A fitted model's guesses (not first-principles results).

Crystal & Space group & Functional & Result \\
\hline
MoSe3O8 & P63mc & ML-r²SCAN & ρ 4.3 g/cm³ \\
HfTi$_2$C$_2$Bi & P3m1 & ML-r²SCAN & interband part of Im ε(ω) at a photon energy of 1.5 eV 22 \\